Rough figures, taken from calculations and perturbed at random.

With approximate r2SCAN+rVV10 with HSE06 band edges, the conduction band offset ΔEc (positive if lower in BN) for F-43m ScPtSb(110) on P63/mmc BN(0001) is -1.75 eV.
The approximate HSE06+SOC data give the conduction band offset ΔEc (positive if lower in ZnO) for the interface of ZnO with Mg0.0625Cd0.125Zn0.8125O (substrate: ZnO(10−10)) as about -0.15 eV.
The approximate HSE prediction for the (−/2−) charge transition level above the VBM of the complex formed by Ti at the Si position and a C monovacancy (Ti_Si–V_C) in 4H-SiC is about 2.22 eV.
For a bilayer with SnS2 on top of GaS, we find the approximate r2SCAN+rVV10 with HSE06 band edges conduction band offset ΔEc (positive if lower in GaS) to be about -1.2 eV.
Here the lowest energy found at a separation of 3.62 Å relative to the nearest-neighbor pair (charge state +4) for the complex formed by Cl at the C position and P at the Si position (Cl_C–P_Si) in 4H-SiC (remark: Cl_C–P_Si(+4) may not be converged) is given by approximate r²SCAN as about -0.8 eV.
Turning to the complex formed by Al at the Hf position and an O monovacancy (Al_Hf–V_O) in HfZrO4 (No. 7, alloy with ordered site occupancy), the approximate HSE binding energy (neutral pair from neutral constituents, > 0 is attractive) amounts to about 4.1 eV.
For reference, the approximate r²SCAN segregation free energy at grain boundaries (ΔF_seg) for Au dissolved in Ag at 750 K is about -0.04 eV.
